At the ML-r2SCAN, quasi-harmonic to first order level, vanadium iron carbide (VFeC₂) [Fm-3m] shows a r²SCAN orientation-averaged coefficient of linear thermal expansion at room temperature of 7.9 ×10⁻⁶ K⁻¹.
According to ML-HSE06 + spin-orbit coupling, the junction between InAs and MgS₀.₈₇₅Te₀.₁₂₅, coherently strained to (110)-oriented GaAs (remark: this method failed a lab check) has a valence band lineup (InAs measured from MgS₀.₈₇₅Te₀.₁₂₅) of 1.91 eV.
According to ML-DFT-HSE06, amorphous Ge22Si9Te37Se32 (remark: a learned potential made the glass) has a predicted Eg (without band tails) of 1.65 eV.
According to ML-DFT-r2SCAN, amorphous Sn37W31In20Zn12 oxide (remark: a learned potential made the glass) has a static k value of 13.9.
According to ML-r2SCAN+D4, a (01-13) slab of strontium copper carbide (Sr₂Cu₂C₃) [P-3m1] has a work function φ of 2.60 eV.
At the ML-r2SCAN+rVV10 level, P-4m2 AlInP2(112) [zincblende (110)] on I4/mmm Sr4As2O(001) (remark: this method failed a lab check) shows a work of separation (WoS) of 0.75 J/m2.
At the ML-r2SCAN+rVV10 level, BaCu2SiS4 [I222] shows a shear modulus μ of 19.0 GPa.
According to ML-r2SCAN+rVV10, ordered Hg₀.₂Zn₀.₈Te(312) [I-4] has an E_surf of 0.42 J/m2.
At the ML model of a dielectric-dependent hybrid + spin-orbit coupling level, the junction between β-Al₁.₅In₀.₅O₃ and β-Al₁.₂₅Ga₀.₇₅O₃, coherently strained to (−201)-oriented β-Al₀.₇₅In₀.₅Ga₀.₇₅O₃ (remark: this method failed a lab check) shows a conduction band lineup (β-Al₁.₂₅Ga₀.₇₅O₃ measured from β-Al₁.₅In₀.₅O₃) of -0.09 eV.
According to ML-r2SCAN with HSE06 band edges, the Mg vacancy in Mg₂ZrUAl₂Ir₂ [F-43m] (remark: further charges may be stable) has an acceptor level (−/0) above Ev of 0.06 eV.
According to ML-DFT-r2SCAN, amorphous SiO₂/HfO₂ with a dipole layer of W oxide (3.6×10¹⁴ cations/cm²) (remark: a learned potential made the glass; this method failed a lab check; the HfO2 is largely crystalline) has a Vt shift of -0.222 V.
At the ML-DFT-r2SCAN level, a (011) slab of lanthanum palladium silicide (La₂Pd₃Si₅) [Ibam] shows a work function φ of 3.88 eV.
According to ML-DFT-r2SCAN, PdGe on InAlAs2(001) has an interfacial energy of 0.77 J/m2.
At the ML-r2SCAN+rVV10 with HSE06 band edges level, a film of Pmmn RuB₂(110) on Pbam PbZrO₃(001) (remark: this method failed a lab check) shows an electron injection barrier of 0.92 eV.
According to ML-r2SCAN on a learned potential's paths, Ca migration by the interstitial mechanism in CaFeTi2N4 [Cmcm] (path: the easiest) has a migration energy barrier of 1.04 eV.
According to ML-DFT-r2SCAN, WRu on amorphous Al2O3 (remark: a learned potential made the glass) has an unrelaxed interfacial separation energy per unit area of 2.00 J/m2.
At the ML-DFT-HSE06 level, potassium sodium aluminum bromide (KNaAl₂Br₈) [R-3] shows a predicted energy gap of 5.66 eV.
According to ML-DFT-r2SCAN, amorphous Sb83Al17 oxide (remark: a learned potential made the glass) has a formation energy per atom of -1.97 eV atom⁻¹.
At the ML-r2SCAN+rVV10 level, P-3m1 Mg3Sb2(0001) on Pmc21 ScAlN2(010) [wurtzite (10-10)], fit 2 (remark: this method failed a lab check) shows a work of separation (WoS) of 1.67 J/m2.
According to ML-DFT-r2SCAN, P in Al at 550 K has a segregation free energy at grain boundaries (ΔF_seg) of -0.59 eV.
At the ML-r2SCAN+rVV10 level, 2L-Nb₂PtSe₆ (remark: this method failed a lab check) shows a reversible work of separation per unit interface area of 0.354 J/m2.
At the ML-r2SCAN with hybrid band edges level, Mg₀.₆Zr₀.₄O₁.₄ on top of 4H-SiC (remark: a learned potential made the glass; this method failed a lab check) shows an electron tunneling barrier of 0.46 eV.
According to ML-HSE06 + spin-orbit coupling, the junction between In₀.₇₅Al₀.₂₅As₀.₈₇₅Sb₀.₁₂₅ and In₀.₃₇₅Al₀.₆₂₅As, coherently strained to (110)-oriented GaAs₀.₈₁₂₅Sb₀.₁₈₇₅ (remark: this method failed a lab check) has a conduction band lineup (In₀.₃₇₅Al₀.₆₂₅As measured from In₀.₇₅Al₀.₂₅As₀.₈₇₅Sb₀.₁₂₅) of 0.50 eV.
At the ML-DFT-r2SCAN level, manganese tin arsenide (Mn₂SnAs₂) [Cmc2₁] shows an E_f of -0.21 eV atom⁻¹.
According to ML-DFT-HSE06, Ce₂YTe₆Au₆S₃ [P-3m1] has a predicted energy gap of 0.00 eV.
According to ML-r2SCAN and r2SCAN+rVV10, Rb₂SrAgHgSbSe₅ [P2₁/m] has an ε(0) of 14.1.
At the ML-DFT-HSE06 level, Sr₂Fe₂SiGePb [P2₁] shows a predicted energy gap of 0.00 eV.
According to ML-DFT-r2SCAN, the (001) surface of BiCuPtSe3 [P212121] (from the bulk band edges) has a valence band maximum below the vacuum level of 5.07 eV.
At the ML-DFT-r2SCAN level, lanthanum zinc silicide (La₃Zn₄Si₂) [C2/m] shows a bulk elastic modulus of 70 GPa.
According to ML-DFT-r2SCAN, samarium erbium yttrium phosphide (Sm₂ErYP₄) [P2/m] has a Drude plasma energy ħΩ_p of 1.50 eV.
According to ML-r2SCAN+rVV10 with HSE06 band edges, F-43m ScPtSb(110) on I-43d Bi4Ge3O12(100) has a valence band lineup (ScPtSb measured from Bi₄Ge₃O₁₂) of 3.16 eV.
According to ML-DFT-r2SCAN, RuB2 on H-terminated diamond(001) has an interfacial energy of 2.66 J/m2.